Surrogate-model predictions

ML-estimated r2SCAN+rVV10 gives hcp Os(0001) with a tetragonal Nb5Te4(110) overlayer a W_sep of 2.34 J m-2.

ML-estimated r2SCAN+rVV10 predicts that rhombohedral RbDyO2(10-14) with an orthorhombic GeSe(001) overlayer has a W_sep of 0.56 J m-2.

ML-estimated r2SCAN+rVV10 predicts that hexagonal BaAgP(0001) with a cubic TiN(100) overlayer (remark: this method failed a lab check: work of separation) has a W_sep of 0.44 J m-2.

ML-estimated r2SCAN+rVV10 gives I4/mmm TiAl3(001) on P63/mmc TaS2(0001) a W_sep of 2.09 J m-2.

ML-estimated r2SCAN+rVV10 gives cubic NaBr(110) with an α-Al(111) overlayer (remark: this method failed a lab check: work of separation) a W_sep of 0.29 J m-2.

ML-estimated r2SCAN+rVV10 predicts that trigonal Hf2N2S(01-11) with a monoclinic TaSb2(001) overlayer (remark: this method failed a lab check: work of separation) has a W_sep of 1.84 J m-2.

ML-estimated r2SCAN+rVV10 gives hexagonal Tm(10-10) with an orthorhombic PtGe(001) overlayer a W_sep of 4.13 J m-2.

ML-estimated r2SCAN+rVV10 predicts that I4/mcm Ir3Si(101) on Fm-3m NdTe(100) has a W_sep of 2.66 J m-2.

ML-estimated r2SCAN+rVV10 gives cubic ScPt3(110) with a tetragonal Pt3Ge(112) overlayer a W_sep of 3.8 J m-2.

ML-estimated r2SCAN+rVV10 gives Fm-3m Pd(100) on R-3m Sr3V2O8(0001) (remark: this method failed a lab check: work of separation) a W_sep of 0.85 J m-2.

ML-estimated r2SCAN+rVV10 gives orthorhombic LaRh(111) with a fcc Rh(111) overlayer a W_sep of 3.51 J m-2.

ML-estimated r2SCAN+rVV10 gives 1T-PtTe2(0001) with a hexagonal Ni3N(0001) overlayer a W_sep of 2.06 J m-2.

ML-estimated r2SCAN+rVV10 gives Fm-3m Ni(111) on Fd-3m LuIr2(111) a W_sep of 3.97 J m-2.

ML-estimated r2SCAN+rVV10 predicts that Cmcm CaAg(010) on Fm-3m PtSn2(110) has a W_sep of 1.77 J m-2.

ML-estimated r2SCAN+rVV10 predicts that α-BaCu2S2(001) with a trigonal Ho2O2Se(01-11) overlayer has a W_sep of 1 J m-2.

ML-estimated r2SCAN+rVV10 predicts that trigonal AgScSe2(10-10) with a triclinic Bi4O7(010) overlayer has a W_sep of 0.35 J m-2.

ML-estimated r2SCAN+rVV10 predicts that R-3m PtTe(0001) on C2/m TaAs2(10-1) has a W_sep of 0.54 J m-2.

ML-estimated r2SCAN+rVV10 gives cubic HfO2(110) with a hexagonal Pd2Ge(10-10) overlayer (remark: this method failed a lab check: work of separation) a W_sep of 1.28 J m-2.

ML-estimated r2SCAN+rVV10 gives tetragonal Hf3Ge2(110) with a cubic SrMg(110) overlayer a W_sep of 2.38 J m-2.

ML-estimated r2SCAN+rVV10 gives hcp Os(10-11) with a cubic TmAu(110) overlayer a W_sep of 4.03 J m-2.

ML-estimated r2SCAN+rVV10 gives R3c BiFeO3(11-20) on Fm-3m LiBr(110) a W_sep of 1.05 J m-2.

ML-estimated r2SCAN+rVV10 gives Pm-3m TiRe(100) on F-43m InAs(100) (remark: this method failed a lab check: work of separation) a W_sep of 3.35 J m-2.

ML-estimated r2SCAN+rVV10 gives face-centered cubic Ag(110) with a hexagonal CrSb(0001) overlayer a W_sep of 2 J m-2.

ML-estimated r2SCAN+rVV10 gives R-3m Bi3Se4(0001) on P-3m1 MgBe2N2(0001) (remark: this method failed a lab check: work of separation) a W_sep of 0.29 J m-2.